Machine-learning estimates, not calculations

Q: What does surrogate r2SCAN+rVV10 give for cubic SrTl(110) on a hexagonal Cd(10-11) substrate?
A: The interfacial work of separation is 1.37 J/m^2.

Task: estimate the surrogate r2SCAN+rVV10 result for P6/mmm NbB2(0001) on Fm-3m SrO(100) (remark: this method failed a lab check: work of separation).
Answer: interfacial work of separation 1.18 J/m^2

Task: estimate the surrogate r2SCAN+rVV10 result for cubic LuMg(110) on a cubic KBr(110) substrate (remark: this method failed a lab check: work of separation).
Answer: interfacial work of separation 0.49 J/m^2

Q: What does surrogate r2SCAN+rVV10 give for cubic Al(110) on a cubic Nb3Te(100) substrate?
A: The interfacial work of separation is 3.21 J/m^2.

Q: What does surrogate r2SCAN+rVV10 give for tetragonal CuAu(110) on a cubic RbCl(100) substrate (remark: this method failed a lab check: work of separation)?
A: The interfacial work of separation is 0.4 J/m^2.

Q: What does surrogate r2SCAN+rVV10 give for cubic Mo3Ge(100) on a cubic Cu3NbS4(100) substrate (remark: this method failed a lab check: work of separation)?
A: The interfacial work of separation is 1.89 J/m^2.

Task: estimate the surrogate r2SCAN+rVV10 result for Cmcm LaRh(010) on Pnma CaZrO3(010) (remark: this method failed a lab check: work of separation).
Answer: interfacial work of separation 2.19 J/m^2

Q: What does surrogate r2SCAN+rVV10 give for Pm-3m TmIn3(110) on P4/nmm BaHI(001) (remark: this method failed a lab check: work of separation)?
A: The interfacial work of separation is 0.42 J/m^2.

Task: estimate the surrogate r2SCAN+rVV10 result for P-6m2 MoC(10-11) on Pnma NiSi(001).
Answer: interfacial work of separation 3.75 J/m^2

Q: What does surrogate r2SCAN+rVV10 give for tetragonal Pd4Se(100) on a tetragonal BaSrTi2O6(100) [perovskite (110)] substrate (remark: this method failed a lab check: work of separation)?
A: The interfacial work of separation is 1.3 J/m^2.

Q: What does surrogate r2SCAN+rVV10 give for orthorhombic TiSi(110) on an orthorhombic Ca2Si(011) substrate (remark: this method failed a lab check: work of separation)?
A: The interfacial work of separation is 1.81 J/m^2.

Task: estimate the surrogate r2SCAN+rVV10 result for Ni(001) on TeO2(101) (paratellurite type) (remark: this method failed a lab check: a work of adhesion's change between two substrates).
Answer: interfacial work of separation 1.55 J/m^2

Task: estimate the surrogate r2SCAN+rVV10 result for Zn(0001) on MoN(10−10) (δ-MoN type) (remark: this method has passed no lab check, and failed one on pairs that react).
Answer: interfacial work of separation 1.35 J/m^2

Q: What does surrogate r2SCAN+rVV10 give for monoclinic Bi2In4S9(100) on a tetragonal CuAlSe2(110) substrate?
A: The interfacial work of separation is 0.49 J/m^2.

Task: estimate the surrogate r2SCAN+rVV10 result for Fm-3m VN(100) on P63/mmc LiNbO2(0001) (remark: this method failed a lab check: work of separation).
Answer: interfacial work of separation 0.98 J/m^2

Task: estimate the surrogate r2SCAN+rVV10 result for Fdd2 Y3Ge5(011) on Pnma Ir3Si4(100).
Answer: interfacial work of separation 2.49 J/m^2

Q: What does surrogate r2SCAN+rVV10 give for cubic TmAu(110) on a monoclinic LaVO4(001) substrate (remark: this method failed a lab check: work of separation)?
A: The interfacial work of separation is 1.55 J/m^2.

Q: What does surrogate r2SCAN+rVV10 give for Al(001) on NiSi(011) (MnP type) (remark: this method has passed no lab check, and failed one on pairs that react)?
A: The interfacial work of separation is 2.44 J/m^2.

Q: What does surrogate r2SCAN+rVV10 give for Fd-3m Ti2C(100) on Imm2 Cu2SnTe3(010)?
A: The interfacial work of separation is 2.13 J/m^2.

Q: What does surrogate r2SCAN+rVV10 give for P-4m2 CdZnTe2(112) [zincblende (110)] on R-3m KSmS2(10-14)?
A: The interfacial work of separation is 0.39 J/m^2.

Q: What does surrogate r2SCAN+rVV10 give for hexagonal MoP(10-10) on a tetragonal AgInTe2(001) substrate (remark: this method failed a lab check: work of separation)?
A: The interfacial work of separation is 0.99 J/m^2.

Q: What does surrogate r2SCAN+rVV10 give for tetragonal In(101) on a tetragonal MoSi2(001) substrate?
A: The interfacial work of separation is 1.54 J/m^2.

Q: What does surrogate r2SCAN+rVV10 give for cubic Rb2O(111) on a cubic BaZrO3(110) substrate?
A: The interfacial work of separation is 0.34 J/m^2.

Q: What does surrogate r2SCAN+rVV10 give for F-43m ScAuSn(100) on P-4m2 CdZnTe2(100) [zincblende (110)]?
A: The interfacial work of separation is 0.9 J/m^2.

Task: estimate the surrogate r2SCAN+rVV10 result for hexagonal MgB2(0001) on a cubic TlCl(110) substrate (remark: this method failed a lab check: work of separation).
Answer: interfacial work of separation 0.72 J/m^2

Task: estimate the surrogate r2SCAN+rVV10 result for rhombohedral Pt2Te3(0001) on a cubic ThSe(100) substrate.
Answer: interfacial work of separation 0.99 J/m^2

Task: estimate the surrogate r2SCAN+rVV10 result for orthorhombic YGe(010) on a tetragonal Pt2Si(101) substrate.
Answer: interfacial work of separation 2.64 J/m^2

Q: What does surrogate r2SCAN+rVV10 give for hexagonal Pt2B(0001) on a cubic ScB12(110) substrate?
A: The interfacial work of separation is 4.07 J/m^2.

Task: estimate the surrogate r2SCAN+rVV10 result for cubic TaIr3(100) on a cubic TaN(100) substrate.
Answer: interfacial work of separation 4.34 J/m^2

Q: What does surrogate r2SCAN+rVV10 give for cubic HfO2(111) on a rhombohedral Bi2Te2Se(0001) substrate?
A: The interfacial work of separation is 0.35 J/m^2.

Q: What does surrogate r2SCAN+rVV10 give for Fm-3m InTe(111) on P63/mmc Re(0001)?
A: The interfacial work of separation is 2.03 J/m^2.

Task: estimate the surrogate r2SCAN+rVV10 result for cubic NdCd(100) on a rhombohedral NaInSe2(01-12) substrate (remark: this method failed a lab check: work of separation).
Answer: interfacial work of separation 2.13 J/m^2